Output of a DFT surrogate for known or invented materials (not first-principles results):

a-Te48Sb21Si18Ge13 was studied in ML-HSE06 (remark: a learned potential made the glass), where its predicted E_gap (excl. tail states) equals 1.42 eV.

A neutral Br vacancy in Sc3RuBr4 (space group I41/a) (Br-rich) was studied in ML-r2SCAN+rVV10, where its E_form equals 3.32 eV.

Within ML-r2SCAN+rVV10, PbCoSe2 (space group Pnma) (at 300 K) is found to have a κL (isotopically pure) of 1.04 W/m-K.

a-Si0.87Mg0.13O1.41N0.31 was studied in an ML model of a learned potential, where its density equals 2.46 g cm⁻³.